## Y7H2O7F5 [C2/m]
ML-r²SCAN results
electron effective mass: 2.2 m_e

## V8Ni3PdF48 [I-4c2]
ML-r2SCAN+U results
predicted band gap: 1.5 eV

## TiY6Si(01-15) [R-3m]
ML-RPBE results
adsorption energy of O by RPBE: -3.5 eV

## BaAg2Te2 [P-3m1]
ML-r2SCAN and r2SCAN+rVV10 results
static dielectric constant: 13

## Mg7Cu8ZnO16 [P-4m2]
ML-HSE06 results
formation energy: -1.7 eV/atom

## La3SnB [Pm-3m]
ML-r²SCAN results
plasma frequency: 2.5 eV

## La22.1Si18.8O35.4N23.6 glass
an ML model of a learned potential results
density: 5.0 g/cm³

## In6MoO12 [R-3], Cu_i defect
an ML model of the study of a defect (r2SCAN, against HSE06's band edges, with one trapped carrier's self-interaction removed) results
remark: further charges may be stable
defect's formation energy in mid-gap, under the growth that favours it: 0.6 eV